Estimates for ideal, clean interfaces

film of Zr$_{5}$Al$_{3}$C (0001) (P6$_{3}$/mcm) on Nb$_{6}$C$_{5}$ (110) (C2/m); estimated r²SCAN+rVV10; work of separation: 4.4 J/m²
I4/mcm Nb5Si3(100) on Pna21 CdP2(010); estimated r²SCAN+rVV10 (remark: this method failed a lab check: work of separation); work of separation: 2.24 J/m²
film of Pb (100) (Fm$\bar{3}$m) on SiO$_{2}$ (001) (I$\bar{4}$2d); estimated r²SCAN+rVV10 (remark: this method failed a lab check: work of separation); work of separation: 1.13 J/m²
Mg(0001) on PdSi(111) (MnP structure); estimated r²SCAN+rVV10 (remark: this method has passed no lab check, and failed one on pairs that react); work of separation: 2.12 J/m²
film of Ti$_{2}$O (10$\bar{1}$0) (P$\bar{3}$m1) on Tm (0001) (P6$_{3}$/mmc); estimated r²SCAN+rVV10; work of separation: 3.44 J/m²
film of AlB$_{2}$ (10$\bar{1}$1) (P6/mmm) on CsF (100) (Fm$\bar{3}$m); estimated r²SCAN+rVV10 (remark: this method failed a lab check: work of separation); work of separation: 0.7 J/m²
film of SiO$_{2}$ (101) (P4$_{1}$2$_{1}$2) on CdCl$_{2}$ (0001) (R$\bar{3}$m); estimated r²SCAN+rVV10; work of separation: 1.24 J/m²
R-3c Zr3O(0001) on R-3c CaCO3(10-14); estimated r²SCAN+rVV10 (remark: this method failed a lab check: work of separation); work of separation: 1.09 J/m²
film of AuSn (10$\bar{1}$0) (P6$_{3}$/mmc) on LaSb (100) (Fm$\bar{3}$m); estimated r²SCAN+rVV10; work of separation: 1 J/m²
film of HfMo$_{2}$ (100) (Fd$\bar{3}$m) on Bi (0001) (R$\bar{3}$m); estimated r²SCAN+rVV10; work of separation: 2.34 J/m²
Fm-3m ScSe(100) on Fm-3m Au(110); estimated r²SCAN+rVV10; work of separation: 1.86 J/m²
film of BaPd (010) (Cmcm) on K$_{3}$Bi (0001) (P6$_{3}$/mmc); estimated r²SCAN+rVV10 (remark: this method failed a lab check: work of separation); work of separation: 0.39 J/m²
Fd-3m ScNi2(110) on P42/mnm MoO2(100); estimated r²SCAN+rVV10; work of separation: 2.76 J/m²
film of V$_{3}$B$_{2}$ (100) (P4/mbm) on Ga$_{2}$O$_{3}$ (100) (C2/m); estimated r²SCAN+rVV10 (remark: this method failed a lab check: work of separation); work of separation: 2.74 J/m²
film of LaSn$_{3}$ (111) (Pm$\bar{3}$m) on FeNi$_{3}$ (100) (Pm$\bar{3}$m); estimated r²SCAN+rVV10; work of separation: 3 J/m²
film of TaO$_{2}$ (101) (P4$_{2}$/mnm) on B$_{6}$P (0001) (R$\bar{3}$m); estimated r²SCAN+rVV10 (remark: this method failed a lab check: work of separation); work of separation: 3.48 J/m²